Machine-learning estimates for possibly hypothetical materials (not simulated directly):

We ran ML-DFT-r2SCAN on Co₈Ga₆MnNi [P3̄m1] and found that its optical dielectric constant (imaginary part, 633 nm) is 19.4. We ran ML-DFT-r2SCAN on Ag₄S₃Tl [P4/mmm] and found that its optical dielectric constant (imaginary part, 633 nm) is 3.7.